Estimates, from a fitted model

Columns: ML-estimated formation enthalpy [eV/atom]; ML-estimated Debye θ [K]
K4As2N3O9F7 | -1.51 233
Cu8SnS6 [P63cm] | -0.32 270
Br3OV | -1.22 139
K3SeH | -0.92 236
CaH2Cl2O7 | -0.84 327
N2Ga [Cmcm] | -0.06 665
AlSi | 0.00 504
Cl2O5 | -0.03 206
Tl2Se3 | -0.23 125
LaSm2 | -0.04 157
Hf2.83Zr0.17N1.74 | -1.52 361
TiPbS3 | -1.09 220
Mn3P2 [Pnma] | -0.56 440
C4I7 | 0.48 115
HoInO3 | -2.93 407
Sc5Pt24 [I-43m] | -0.57 270